# Predictions of a model fitted to DFT for possibly hypothetical materials (not simulated directly)

ML-r²SCAN+rVV10 with HSE06 band edges gives Pbca ZnSb(010) on R3m CsGeI3(11-20) a conduction band offset ΔE_c (positive if lower in CsGeI3) of 0.28 eV.
ML-r²SCAN+rVV10 with HSE06 band edges gives the K2SnCl6(100) [Fm-3m]/SiC(111)B [F-43m] heterojunction a conduction band offset ΔE_c (positive if lower in SiC) of -1.25 eV.
ML-r²SCAN+rVV10 with HSE06 band edges gives the ErNiSb(110) [F-43m]/Ag2O(110) [Pn-3m] heterojunction (remark: 4f levels left out) a conduction band offset ΔE_c (positive if lower in Ag2O) of 0.45 eV.
ML-r²SCAN+rVV10 with HSE06 band edges gives the Ar(111) [Fm-3m]/LiAlSi(110) [F-43m] heterojunction a conduction band offset ΔE_c (positive if lower in LiAlSi) of 2.76 eV.
ML-r²SCAN+rVV10 with HSE06 band edges gives the La2Hf2O7(110) [Fd-3m]/NbBO4(110) [I41/amd] heterojunction a conduction band offset ΔE_c (positive if lower in NbBO4) of 2.50 eV.
ML-r²SCAN+rVV10 with HSE06 band edges predicts that the Cu3VS4(110) [P-43m]/K2Se(110) [Fm-3m] heterojunction has a conduction band offset ΔE_c (positive if lower in K2Se) of -0.72 eV.
ML-r²SCAN+rVV10 with HSE06 band edges gives P63/mmc MoS2(0001) on P63/mmc LaSeF(0001) a conduction band offset ΔE_c (positive if lower in LaSeF) of -1.62 eV.
ML-r²SCAN+rVV10 with HSE06 band edges predicts that the Zn2SnO4(001) [Imma] [spinel (100)]/LiF(100) [Fm-3m] heterojunction has a conduction band offset ΔE_c (positive if lower in LiF) of -5.46 eV.
ML-r²SCAN+rVV10 with HSE06 band edges predicts that the HgCdTe2(001) [P-4m2] [zincblende (100)]/Sr2PbO4(001) [I4/mmm] heterojunction has a conduction band offset ΔE_c (positive if lower in Sr2PbO4) of -0.36 eV.
ML-r²SCAN+rVV10 with HSE06 band edges predicts that F-43m GaP(111)B on C2/m Y2Si2O7(110) has a conduction band offset ΔE_c (positive if lower in Y2Si2O7) of -0.93 eV.
ML-r²SCAN+rVV10 with HSE06 band edges predicts that Fm-3m LiCl(100) on I-4 Cu2ZnSnS4(001) has a conduction band offset ΔE_c (positive if lower in Cu2ZnSnS4) of 3.62 eV.
ML-r²SCAN+rVV10 with HSE06 band edges predicts that the CdBr2(0001) [P63mc]/ZnGa2O4(110) [Fd-3m] heterojunction has a conduction band offset ΔE_c (positive if lower in ZnGa2O4) of -0.11 eV.